Machine-learning estimates for known or invented materials (not simulated directly)

We ran ML-r2SCAN on ordered SrAu₂Ga₁.₅Al₀.₅ (P4̄m2) and found that its bulk modulus is 79 GPa.
When AgSb(PO₄)₂ (P3̄) is calculated with ML-r2SCAN, the bulk modulus is 38.5 GPa.
When Y₆In₅Ga₃Ag₆Te₅Pt₂ (C2/m) is calculated with ML-r2SCAN+rVV10, the bulk modulus is 74 GPa.
When InB₄As₅ (P2₁) is calculated with ML-r2SCAN+rVV10, the bulk modulus is 112 GPa.